# Properties predicted by machine learning

ML-DFT (r2SCAN) run on Mg2Zn3Pd4 (C2/c) finished: resistivity–mean free path product along the best axis = 10.7 ×10⁻¹⁶ Ω m²
ML-DFT (r2SCAN) run on Ru6 Sc5 Ti1 (Cmmm) finished: volume = 15.9 Å^3/atom